Rough figures, taken from calculations and perturbed at random

monoclinic HfO2, Sc-on-Hf substitution adjacent to a Sc-on-Hf substitution / approximate HSE06 / pairing energy for Sc_Hf^{×} + Sc_Hf^{×} -> (Sc_Hf–Sc_Hf)^{×} (positive if bound): 0.86 eV